# Machine-learning estimates for real and hypothetical materials

tetragonal Br4FrRbSr [I4mm]
functional: ML-r2SCAN+rVV10
hole mass: 3.23 m_e

monoclinic AuMg2O6Ta [P21/m], (010) face
functional: ML-r2SCAN
ionization energy: 6.45 eV

cubic Fe4Ir9Ni3 [Pm-3n]
functional: ML-r2SCAN
energy of formation: -0.06 eV/atom

orthorhombic BaCuLaS5Th [Fmmm]
functional: ML-r2SCAN
static permittivity: 19.9

YNiBeB [P42/mmc]
functional: ML-r2SCAN+rVV10
shear modulus: 63 GPa

amorphous silicon aluminum oxynitride (Si0.69Al0.31O1.365N0.32)
functional: an ML model of a learned potential
density: 2.55 g/cm³

tetragonal ordered Y2In0.5Al0.5Si2 [P4/m], (310) face
functional: ML-r2SCAN
work function: 3.73 eV

orthorhombic Li2Se3Zr [Cmc21]
functional: ML-TASK
estimated band gap: 2.12 eV

amorphous Mg0.85Hf0.15Ox
functional: ML-r2SCAN+rVV10
remark: a learned potential made the glass
formation energy: -3.04 eV/atom

orthorhombic CsFeS3Y [Cmcm]
functional: ML-HSE06
electronic permittivity: 4.94

Hf2Ni3B2 [Cmmm]
functional: ML-r2SCAN
plasma frequency: 3.96 eV

amorphous Al0.39Ga0.3Zn0.22Mg0.09Ox
functional: ML-r2SCAN
remark: a learned potential made the glass
static dielectric constant: 10.1

triclinic Ca6GaN12Nb3Zn3 [P1]
functional: ML-HSE06
estimated band gap: 3.23 eV

amorphous Hf32Ni30Mg23Si15 oxynitride with 21% N
functional: ML-r2SCAN+rVV10
remark: a learned potential made the glass
Young's modulus: 129 GPa

MgNiCe2N4 [Cmcm]
functional: ML-HSE06
estimated band gap: 1.41 eV

trigonal CGaNZr3 [P-3m1]
functional: ML-PBEsol
bulk modulus: 168 GPa